# ML estimates for real and hypothetical materials (not calculations)

formula; symmetry; case; functional; remark; result
Fd-3m HfW2(100) on Fd-3m C(100); -; -; ML-r2SCAN+rVV10 with HSE06 band edges; this method failed a lab check; n-type Schottky barrier 4.07 eV
MgH6Mo4O16 (010); P21/c, #14; from the bulk band edges; ML-HSE06; -; VBM depth below vacuum 9.06 eV
ordered InAs0.25P0.75; P-43m, #215; tin-on-phosphorus substitution; ML-r2SCAN+rVV10 with HSE06 band edges; further charges may be stable; E(0/-1) - E_VBM 0.34 eV
LiGeF5; C2/c; (10-1) surface, from the bulk band edges; ML-r2SCAN; -; VBM depth below vacuum 10.53 eV